Machine-learning estimates, not calculations

ML-estimated r2SCAN+rVV10 gives FePd(101) (P4/mmm) on top of HgCdTe2(001) (P-4m2) [zincblende (100)] (remark: this method failed a lab check: work of separation) a work of separation of 1.3 J/m².
ML-estimated r2SCAN+rVV10 predicts that Ru(0001) (P63/mmc) on top of LiGa(100) (Fd-3m) has a work of separation of 3 J/m².
ML-estimated r2SCAN+rVV10 gives P63/mmc PtSn(10-10) on P6/mmm BaAg5(10-10) a work of separation of 1.5 J/m².
ML-estimated r2SCAN+rVV10 predicts that Pt(001) on V2C(111) (ζ-Fe2N structure) (remark: this method has passed no lab check, and failed one on pairs that react) has a work of separation of 4.8 J/m².
ML-estimated r2SCAN+rVV10 predicts that NbSb2(001) (C2/m) on top of TmMg(100) (Pm-3m) has a work of separation of 3.1 J/m².
ML-estimated r2SCAN+rVV10 predicts that P-4m2 AlInAs2(112) [zincblende (110)] on Pbcn Rh2S3(001) has a work of separation of 1.4 J/m².
ML-estimated r2SCAN+rVV10 gives YPt2(100) (Fd-3m) on top of LuNiSb(100) (F-43m) (remark: this method failed a lab check: work of separation) a work of separation of 2.5 J/m².
ML-estimated r2SCAN+rVV10 predicts that Ni3Si(110) (Pm-3m) on top of Zn2SnO4(010) (Imma) [spinel (110)] (remark: this method failed a lab check: work of separation) has a work of separation of 3 J/m².
ML-estimated r2SCAN+rVV10 gives Nb3Au(111) (Pm-3n) on top of Y4C5(010) (Pbam) a work of separation of 3.9 J/m².
ML-estimated r2SCAN+rVV10 gives Ga2AsP(100) (P-4m2) [zincblende (110)] on top of BaTiO3(100) (P4mm) a work of separation of 0.7 J/m².
ML-estimated r2SCAN+rVV10 predicts that Fm-3m ScSb(100) on P63/mmc MgMoN2(10-12) (remark: this method failed a lab check: work of separation) has a work of separation of 1.5 J/m².
ML-estimated r2SCAN+rVV10 gives P-3m1 CaI2(0001) on F-43m ZnSe(111)B a work of separation of 0.2 J/m².
ML-estimated r2SCAN+rVV10 predicts that R-3m CuGaO2(01-12) on R3m CsGeI3(11-20) has a work of separation of 0.3 J/m².
ML-estimated r2SCAN+rVV10 predicts that P6/mmm YSi2(11-20) on I41/a SrWO4(112) (remark: this method failed a lab check: work of separation) has a work of separation of 0.8 J/m².
ML-estimated r2SCAN+rVV10 predicts that Co2MnSn(100) (Fm-3m) on top of SrZrO3(110) (Pm-3m) (remark: this method failed a lab check: work of separation) has a work of separation of 1.8 J/m².
ML-estimated r2SCAN+rVV10 predicts that P-3m1 SrMg2Sb2(0001) on P21 Te2O5(001) has a work of separation of 0.9 J/m².
ML-estimated r2SCAN+rVV10 gives Rb2CaH4(001) (I4/mmm) on top of In2O3(100) (Ia-3) a work of separation of 1.4 J/m².
ML-estimated r2SCAN+rVV10 gives Pm-3m ZrIr3(110) on Immm Ti3B4(001) a work of separation of 5.2 J/m².
ML-estimated r2SCAN+rVV10 gives BiOCl(001) with an Ir(001) overlayer (remark: this method failed a lab check: a work of adhesion's change between two substrates) a work of separation of 0.6 J/m².
ML-estimated r2SCAN+rVV10 gives P63/mmc VP(10-10) on Immm V3B4(001) a work of separation of 3.8 J/m².
ML-estimated r2SCAN+rVV10 gives V3S(110) (I-42m) on top of BaSe(100) (Fm-3m) (remark: this method failed a lab check: work of separation) a work of separation of 0.9 J/m².
ML-estimated r2SCAN+rVV10 predicts that In4Se3(010) (Pnnm) on top of LaOCl(001) (P4/nmm) has a work of separation of 0.3 J/m².
ML-estimated r2SCAN+rVV10 gives Ta6S(001) (C2/c) on top of RbCaF3(110) (Pm-3m) (remark: this method failed a lab check: work of separation) a work of separation of 1.1 J/m².
ML-estimated r2SCAN+rVV10 predicts that TiGa3(001) (I4/mmm) on top of Nb3Sn(100) (Pm-3n) has a work of separation of 3.4 J/m².
ML-estimated r2SCAN+rVV10 predicts that Co2MnSi(111) (Fm-3m) on top of LaCd(110) (Pm-3m) has a work of separation of 3.1 J/m².
ML-estimated r2SCAN+rVV10 predicts that MoSi2(110) (I4/mmm) on top of In(101) (I4/mmm) has a work of separation of 1.7 J/m².
ML-estimated r2SCAN+rVV10 predicts that CuSbS2(001) (Pnma) on top of BaCu4S3(011) (Cmcm) has a work of separation of 0.7 J/m².
ML-estimated r2SCAN+rVV10 gives MoO2(10-1) (P21/c) on top of Pd(110) (Fm-3m) a work of separation of 1.8 J/m².
ML-estimated r2SCAN+rVV10 predicts that Ni3Si(110) (Pm-3m) on top of Cu3Ge(100) (Pmmn) has a work of separation of 3.6 J/m².
ML-estimated r2SCAN+rVV10 gives Ru(10-11) (P63/mmc) on top of LaVO4(010) (P21/c) (remark: this method failed a lab check: work of separation) a work of separation of 1.2 J/m².
ML-estimated r2SCAN+rVV10 gives CoSi(100) (P213) on top of Y5Ge3(10-10) (P63/mcm) a work of separation of 2.9 J/m².
ML-estimated r2SCAN+rVV10 gives Fm-3m HfC(100) on C2/m CoGe(001) a work of separation of 2.7 J/m².